Source of all values: a machine-learned model estimating the named method's output, not calculations or measurements. Some random noise has been added.

ML-hybrid DFT (HSE06) puts the complex binding energy (positive means attraction) for neutral pair from neutral constituents for the fluorine-magnesium pair (F_Si–Mg_Si) in diamond cubic Si (Fd3̄m, #227) at 3.27 eV.
The ML-hybrid DFT (HSE06) prediction for the vacancy-dopant cluster binding energy (amount by which the neutral cluster lies below all its isolated neutral parts) of the vacancy-centred Al2PV cluster in diamond cubic Si (Fd-3m) is 4.2 eV.
Applied to Co on Si's site next to W on Ge's site in zinc-blende SiGe (F-43m, an ordered alloy), ML-hybrid DFT (HSE06) gives the binding energy of the complex (neutral defects, energy released on pairing) as about 1.07 eV.
We consider diamond-cubic Ge containing an interstitial F atom attached to the Bi4V complex (remark: all defects neutral), for which the ML-hybrid DFT (HSE06) binding energy of the added interstitial is about 1.0 eV.
With ML-hybrid DFT (HSE06), the capture energy (drop in energy on adding one neutral interstitial to the neutral cluster) for a single Au interstitial added to the Mg4V cluster in diamond cubic Si is about 4.2 eV.
The binding energy E_b for neutral defects (energy cost of separating the pair) that ML-hybrid DFT (HSE06) assigns to interstitial Hf next to interstitial W in diamond cubic Si (Fd-3m) is 0.74 eV.
With ML-hybrid DFT (HSE06), the interstitial trapping energy (energy before capture minus energy after, neutral charge states throughout) for an extra Sc atom between lattice sites attached to a vacancy decorated with one Zn on adjacent substitutional sites in diamond cubic Si is 3.7 eV.
In ML-hybrid DFT (HSE06), the E$_{bind}$ (neutral defects, positive means attraction) associated with a nearest-neighbor H$_{\mathrm{Si}}$–Al$_{\mathrm{Ge}}$ pair in zinc-blende SiGe (F$\bar{4}$3m, no. 216, ordered alloy phase) is 1.04 eV.
